ML estimates for known or invented materials (not first-principles results).

At the ML-r2SCAN with hybrid band edges level, an a-Mg0.8B0.2O1.1/GaN gate stack (remark: a learned potential made the glass; this method failed a lab check) shows a conduction band offset (barrier for electrons) of 1.73 eV.
At the ML-DD-RSH-CAM level, a P dopant on a S site (P_S) in Cd3Mg2TeS4 (I-4m2) (remark: further charges may be stable) shows a transition level ε(0/−1) measured from the VBM of 0.65 eV.
According to ML-hybrid DFT (HSE06), SnAg2ZnPo2Te2 (P-1) has an electronic dielectric constant of 13.0.
According to ML-r2SCAN+rVV10, Au2RuTe3 (Cm) has a B0 of 58 GPa.